Estimates, from a fitted model

For each compound: ML-estimated volume per atom [Å³]; ML-estimated linear coefficient of thermal expansion [10⁻⁶/K]
K2MgAs2WO10 (P1) is 14.9 12.6
Ge<sub>3</sub>Ni<sub>2</sub> is 14.4 14.1
Na3VTeS3 is 25 29.6
SnTaCr is 17.0 10.5
Rb<sub>2</sub>H<sub>2</sub>SCl<sub>4</sub>O<sub>2</sub> is 22 40.1
MnCrC<sub>5</sub>Cl<sub>2</sub>O<sub>5</sub> is 18.0 13.7
Lu<sub>0.2</sub>Dy<sub>0.8</sub> is 31 9.8
V<sub>7</sub>Se<sub>8</sub> is 17.3 12.9
CEuF<sub>3</sub>K<sub>2</sub>O<sub>3</sub> is 14.9 19.1
TbMgCu<sub>2</sub> is 18.5 17.6
La<sub>4</sub>Nd<sub>2</sub>Ge<sub>5</sub>Ag<sub>2</sub> is 26 12.9
CsAlTe<sub>2</sub> is 40 28.4
orthorhombic Li<sub>2</sub>CaVP<sub>2</sub>O<sub>9</sub> (Pnma, no. 62) is 11.1 11.0
Ca<sub>5</sub>S<sub>4</sub>O is 21 13.9
LaFe<sub>2</sub>ClO<sub>4</sub> is 14.4 10.4
Sn(V<sub>3</sub>S<sub>4</sub>)<sub>2</sub> is 16.6 13.4
Tl<sub>3</sub>Sr<sub>5</sub>Br<sub>3</sub>F<sub>10</sub> is 20 24.4
MnH₁₃Sr₆O₈ is 11.6 16.0
AgGdP<sub>2</sub>H<sub>4</sub>O<sub>9</sub> is 11.1 13.9
NiH<sub>4</sub>C<sub>5</sub>N<sub>3</sub>O is 11.4 20.8
HgSrSO3F3 is 14.1 19.5
Zn2SiSe4 is 23 9.7
LuLiS<sub>2</sub> is 19.8 15.9
Hf0.02Sn0.98H14C6S2F4 is 10.7 27.7